{"formula": "Sc₈Ti₂CdGa₂Rh₅Au₄", "sg": "R3̄m", "xc": "ML-r2SCAN meta-GGA", "bulk elastic modulus [GPa]": 127}
{"formula": "HoBiSe₃", "sg": "Pnma", "xc": "ML-r2SCAN+rVV10", "bulk elastic modulus [GPa]": 46.4}
{"formula": "K₂AcNpTe₄", "sg": "P2/m", "xc": "ML-r2SCAN+rVV10", "bulk elastic modulus [GPa]": 29.0}
{"formula": "Ni2AlSn2", "sg": "P-3m1", "xc": "ML-DFT (PBEsol)", "bulk elastic modulus [GPa]": 117}
{"formula": "Hf10Ga4Ni2B", "sg": "I-4", "xc": "ML-r2SCAN meta-GGA", "bulk elastic modulus [GPa]": 134}
{"formula": "RhNiPd", "sg": "C2/m", "xc": "ML-r2SCAN meta-GGA", "bulk elastic modulus [GPa]": 208}
{"formula": "SiGe₉", "sg": "I4̄m2", "xc": "ML-r2SCAN+rVV10", "bulk elastic modulus [GPa]": 75}
{"formula": "KPb₁₅As₁₆", "sg": "Im3̄m", "xc": "ML-r2SCAN+rVV10", "bulk elastic modulus [GPa]": 57}
{"formula": "Ca2Al6PdPt3", "sg": "Fm-3m", "xc": "ML-r2SCAN meta-GGA", "bulk elastic modulus [GPa]": 112}
{"formula": "TaNbSi2N6", "sg": "Pm", "xc": "ML-r2SCAN+D4", "bulk elastic modulus [GPa]": 137}
{"formula": "CaLa4Os5Si15", "sg": "I4", "xc": "ML-r2SCAN meta-GGA", "bulk elastic modulus [GPa]": 128}
{"formula": "ScAsS₄", "sg": "C222₁", "xc": "ML-r2SCAN meta-GGA", "bulk elastic modulus [GPa]": 19.1}
{"formula": "Ca₂Mg₂P₃", "sg": "C2/m", "xc": "ML-r2SCAN+rVV10", "bulk elastic modulus [GPa]": 60}
{"formula": "LaY₃Mn₂Ge₈", "sg": "Amm2", "xc": "ML-r2SCAN meta-GGA", "bulk elastic modulus [GPa]": 77}
{"formula": "Mg2As2O7", "sg": "I-4c2", "xc": "ML-r2SCAN meta-GGA", "bulk elastic modulus [GPa]": 123}
{"formula": "La₅Eu₁₀Ir₄Se₄I₃Cl₂", "sg": "R3m", "xc": "ML-r2SCAN meta-GGA", "bulk elastic modulus [GPa]": 41.9}
{"formula": "Y₃IrAl₃GeSi", "sg": "P6̄", "xc": "ML-r2SCAN meta-GGA", "bulk elastic modulus [GPa]": 104}
{"formula": "CsNaTlAg₄B", "sg": "P1", "xc": "ML-r2SCAN meta-GGA", "bulk elastic modulus [GPa]": 27.9}
{"formula": "LiTa₂Se₄", "sg": "P3̄m1", "xc": "ML-r2SCAN+rVV10", "bulk elastic modulus [GPa]": 54}
{"formula": "Li2AlB5O10", "sg": "P21/c", "xc": "ML-r2SCAN meta-GGA", "bulk elastic modulus [GPa]": 65}
{"formula": "Rh₅Ir₂Zn", "sg": "I4/mmm", "xc": "ML-r2SCAN meta-GGA", "bulk elastic modulus [GPa]": 276}
{"formula": "Sr₃NiAs₄", "sg": "Immm", "xc": "ML-r2SCAN+rVV10", "bulk elastic modulus [GPa]": 55}
{"formula": "KGa3Cu3Ni5", "sg": "Pbcm", "xc": "ML-r2SCAN meta-GGA", "bulk elastic modulus [GPa]": 73}
{"formula": "RhTe₅", "sg": "Cmmm", "xc": "ML-r2SCAN+rVV10", "bulk elastic modulus [GPa]": 55}
{"formula": "Pd5Cu2In", "sg": "P4/mmm", "xc": "ML-r2SCAN meta-GGA", "bulk elastic modulus [GPa]": 165}
{"formula": "YMn₇Co₁₆Al₈", "sg": "R3m", "xc": "ML-r2SCAN meta-GGA", "bulk elastic modulus [GPa]": 168}
{"formula": "Sr₇CaV₈Ir₈Rh₁₆", "sg": "P4/nmm", "xc": "ML-r2SCAN meta-GGA", "bulk elastic modulus [GPa]": 102}
{"formula": "Ti₄SnC₂", "sg": "R3̄m", "xc": "ML-r2SCAN meta-GGA", "bulk elastic modulus [GPa]": 150}
{"formula": "LiSnB6", "sg": "Cmce", "xc": "ML-r2SCAN meta-GGA", "bulk elastic modulus [GPa]": 141}
{"formula": "Mg₃VAg₄", "sg": "Im3̄m", "xc": "ML-r2SCAN meta-GGA", "bulk elastic modulus [GPa]": 79}
{"formula": "Na₂NiCoO₆", "sg": "P2₁/c", "xc": "ML-r2SCAN+U", "bulk elastic modulus [GPa]": 111}
{"formula": "RbMg₆H₁₃", "sg": "C222", "xc": "ML-r2SCAN+rVV10", "bulk elastic modulus [GPa]": 32.9}